Surrogate-model predictions for known or invented materials

When LaCaSb$_4$ (Pm) is calculated with ML-r²SCAN+rVV10, the elastic stiffness constant C$_{33}$ is 70 GPa.
When ZrNi$_{12}$Ge$_3$ (P4/mmm) is calculated with ML-r2SCAN meta-GGA, the absorption cross section per unit volume of a small sphere in water from 700 to 1350 nm is 2.62 μm²/μm³.
When Li3Gd(BSe3)2 (P21/c) is calculated with ML-r2SCAN meta-GGA, the splitting between the top valence band and the next same-spin band is 0.046 eV.
We ran ML-r²SCAN with HSE06 band edges on interstitial O in LuNbO4 (C2/c) (in the growth that favours it most) (remark: further charges may be stable) and found that its energy of formation for net charge -1 with the electron chemical potential at the VBM is 5.67 eV.
When CdAu$_2$(SO$_4$)$_4$ (C2/m) is calculated with ML-HSE06 hybrid DFT, the n is 1.74.
We ran ML-r2SCAN meta-GGA on the (001) facet of BaCuP$_2$O$_7$ (P$\bar{1}$) and found that its half the trace of the surface stress tensor (tensile positive) is 0.21 N/m.
When Rb$_2$LiPO$_4$ (I$\bar{4}$) is calculated with ML-r²SCAN+U, the electron eff. mass (ab plane) is 0.50 m₀.
We ran ML-HSE06 hybrid DFT on C$_8$H$_6$F$_3$IO$_6$S (P$\bar{1}$) and found that its predicted E$_g$^SOC is 4.40 eV.
We ran ML-HSE06 hybrid DFT on Be3Ga3NbSi2O14 (P321) and found that its reflectance R (hν < E$_g$) is 0.081.
We ran ML-r2SCAN meta-GGA on Zr14NbAl7Zn14 (P3m1) and found that its resistivity × MFP, worst axis is 71 ×10⁻¹⁶ Ω m².
We ran ML-r2SCAN meta-GGA on V3N (C2221) and found that its elastic stiffness constant C$_{13}$ is 166 GPa.
We ran ML-r2SCAN meta-GGA on SrGaPt (Pnma) and found that its imaginary dielectric function ε$_2$ (interband only) at 1 eV is 27.5.